These calculated values have been blurred a little, so none is exact

We ran approximate HSE06 on a complex of substitutional Ag on the Zn sublattice and Na at a Zn site in zinc-blende ZnS and found that its binding energy for E_F pinned at mid-gap is -0.31 eV.

We ran approximate r2SCAN on Mo-site Re with an adjacent Mo vacancy in Mo (Im-3m) (bcc) and found that its migration barrier (in all three dimensions) is 2.13 eV.